These calculated values have been blurred a little, so none is exact

compound	case	method	transition level above valence band (+1/0) [eV]
beta-SiC	nearest-neighbor pair of substitutional boron on the silicon sublattice and boron replacing a carbon atom	approximate HSE06	-0.04